Machine-learning estimates, not calculations

SrMg(111) with a BaNbO3(111) overlayer
functional: estimated r2SCAN+rVV10
work of separation: 2.06 J/m²

BiOCl(001) with a Ni3Sn4(100) overlayer
functional: estimated r2SCAN+rVV10
remark: this method failed a lab check: work of separation
work of separation: 0.87 J/m²

ilmenite-type CaSnO3(01-12) with a Mg2SiO4(101) overlayer
functional: estimated r2SCAN+rVV10
work of separation: 2.29 J/m²

CuGaS2(101) with a Mg(10-11) overlayer
functional: estimated r2SCAN+rVV10
remark: this method failed a lab check: work of separation
work of separation: 1.3 J/m²

Pnma NdGaO3(100) on Fm-3m BaF2(110)
functional: estimated r2SCAN+rVV10
work of separation: 0.91 J/m²

Si(100) with a TiRe(100) overlayer
functional: estimated r2SCAN+rVV10
remark: this method failed a lab check: work of separation
work of separation: 5.15 J/m²

BaGeF6(11-20) with an Y4C5(010) overlayer
functional: estimated r2SCAN+rVV10
remark: this method failed a lab check: work of separation
work of separation: 0.91 J/m²

BaAl2O4(0001) with a Ta5N6(0001) overlayer
functional: estimated r2SCAN+rVV10
remark: this method failed a lab check: work of separation
work of separation: 4 J/m²

GaP(110) with a CaZnF4(101) overlayer
functional: estimated r2SCAN+rVV10
work of separation: 1.11 J/m²

TiPtGe(100) with a tetragonal BaTiO3(100) overlayer
functional: estimated r2SCAN+rVV10
work of separation: 1.8 J/m²

I4/mmm VNi3(112) on Fm-3m Au(100)
functional: estimated r2SCAN+rVV10
work of separation: 3.47 J/m²

Au(110) with a Nb5Se4(110) overlayer
functional: estimated r2SCAN+rVV10
work of separation: 1.38 J/m²

Pm-3m RuAl(110) on Ama2 Sr2SnS4(100)
functional: estimated r2SCAN+rVV10
remark: this method failed a lab check: work of separation
work of separation: 1.02 J/m²

PtCoO2(01−12)/Sr(001) interface
functional: estimated r2SCAN+rVV10
remark: this method has passed no lab check, and failed one on pairs that react
work of separation: 2.22 J/m²

Pt(111) with a Nb2AlC(0001) overlayer
functional: estimated r2SCAN+rVV10
work of separation: 6.07 J/m²

CuInSe2(101) with a Ru(0001) overlayer
functional: estimated r2SCAN+rVV10
remark: this method failed a lab check: work of separation
work of separation: 2.06 J/m²